Machine-learning estimates, not calculations

Formula & Space group & Case & Theory & Remark & Result \\
\hline
wurtzite gallium(III) nitride & P6$_3$mc & iodine substitutional on nitrogen paired with a nitrogen vacancy defect & ML-estimated HSE06 & - & association energy (I$_{N}^{0}$ + Vac$_{N}^{1+}$ → (I$_{N}$–Vac$_{N}$)$^{1+}$, isolated defects minus complex) 1.64 eV \\
cuprite dicopper oxide & - & lithium substitutional on copper paired with a sodium substitutional on copper & ML-predicted HSE06 & - & association energy (E$_F$ at the CBM, isolated defects minus complex) 0.06 eV \\
wurtzite beryllia & - & interstitial arsenic diffusion, charge state -1 & surrogate r²SCAN & - & migration barrier 1.27 eV \\
indium gallium zinc oxide & P2/m & fluorine substitutional on oxygen paired with a magnesium substitutional on gallium, ordered alloy & ML-predicted HSE06 & - & association energy (F$_{O}^{1+}$ + Mg$_{Ga}^{0}$ → (F$_{O}$–Mg$_{Ga}$)$^{1+}$, isolated defects minus complex) 0.34 eV \\
4H-SiC & P63mc & Ge on C's site next to La on C's site & ML-predicted HSE06 & shallow levels aren't counted & trap level E$_t$ − E$_v$ (2+/1+) 0.84 eV \\
rutile titania & P4$_2$/mnm & potassium substitutional on titanium paired with a selenium substitutional on oxygen & ML-predicted HSE06 & - & association energy (neutral pair from neutral constituents, isolated defects minus complex) 1.42 eV \\
alpha-Al2O3 & R-3c & S on O's site next to Sc on Al's site & ML-estimated HSE06 & - & association energy (S$_{O}^{4+}$ + Sc$_{Al}^{1+}$ → (S$_{O}$–Sc$_{Al}$)$^{5+}$, isolated defects minus complex) 0.72 eV \\
C-type scandium(III) oxide & - & lanthanum substitutional on scandium paired with a tantalum substitutional on scandium & surrogate HSE06 & shallow levels aren't counted & trap level E$_t$ − E$_v$ (1+/0) 4.67 eV \\
hexagonal germanium oxide & - & sodium substitutional on germanium paired with a tin substitutional on germanium & ML-HSE06 & - & association energy (Na$_{Ge}^{1+}$ + Sn$_{Ge}^{0}$ → (Na$_{Ge}$–Sn$_{Ge}$)$^{1+}$, isolated defects minus complex) 0.67 eV \\
α-quartz silicon dioxide & P3$_2$21 & arsenic substitutional on oxygen paired with a silicon vacancy defect & surrogate HSE06 & shallow levels aren't counted & trap level E$_t$ − E$_v$ (0/1−) 4.16 eV \\
Pt & Fm-3m & Ta migration by the vacancy mechanism, fcc, on Pt's site, paired with a vacancy of Pt & estimated r²SCAN & - & migration barrier 1.4 eV \\
β-trisilicon tetranitride & - & nitrogen divacancy & ML-HSE06 & - & association energy (neutral pair from neutral constituents, isolated defects minus complex) 1.67 eV \\